{"compound": "a-Al0.9Ba0.1O1.45", "method": "ML-r²SCAN", "remark": "a learned potential made the glass", "static relative permittivity ε_r": 9}